Approximate values from a learned model for possibly hypothetical materials:

NiAl(HPO4)2(OH)·6H2O (P-1, no. 2) was studied in ML-r²SCAN+U+rVV10, where its mean electron effective mass equals 28 m_e.
Sn7H10C6Br2O2 (P1, no. 1) was studied in ML-r²SCAN+rVV10, where its mean electron effective mass equals 0.98 m_e.
Within ML-r2SCAN, KSr2BiTi4O12 (Pmm2) is found to have a mean electron effective mass of 1.13 m_e.
Within ML-r²SCAN+rVV10, PtRb2STe (Imm2, no. 44) is found to have a mean electron effective mass of 0.69 m_e.
Cl7F21P4Xe2 (Pmmn, no. 59) was studied in ML-r²SCAN+rVV10, where its mean electron effective mass equals 10.3 m_e.
Be2MgTe3 (Cc, no. 9) was studied in ML-r2SCAN, where its mean electron effective mass equals 0.40 m_e.
Cd3Se2Te (Fdd2, no. 43) was studied in ML-r²SCAN+rVV10, where its mean electron effective mass equals 0.098 m_e.
Within ML-r2SCAN, Li3O3Rh (P-1, no. 2) is found to have a mean electron effective mass of 3.1 m_e.
Within ML-r2SCAN, Cs9FeO9Ru2 (Cc, no. 9) is found to have a mean electron effective mass of 15.6 m_e.
BO3Sc (P2/c, no. 13) was studied in ML-r2SCAN, where its mean electron effective mass equals 3.5 m_e.
CeSe2Tl (R-3m, no. 166) was studied in ML-r²SCAN+rVV10, where its mean electron effective mass equals 12.7 m_e.
PrS2Tl (R-3m, no. 166) was studied in ML-r²SCAN+rVV10, where its mean electron effective mass equals 0.95 m_e.
Within ML-r²SCAN+rVV10, CaKSrTe4Y (R3m, no. 160) is found to have a mean electron effective mass of 0.48 m_e.
RbK2BiCl6 (R3) was studied in ML-r²SCAN+rVV10, where its mean electron effective mass equals 2.69 m_e.
Within ML-r2SCAN, Li4TaNb3O12 (R3) is found to have a mean electron effective mass of 2.59 m_e.
AuO3Sc (C2/m, no. 12) was studied in ML-r²SCAN+U, where its mean electron effective mass equals 1.21 m_e.